These calculated values have been blurred a little, so none is exact

approximate HSE run on 4H-SiC (P63mc), Be on Si's site next to F on C's site finished: pair binding energy for Be_Si^-2 + F_C^+1 -> (Be_Si-F_C)^-1 (energy cost of separating the pair) = 2.62 eV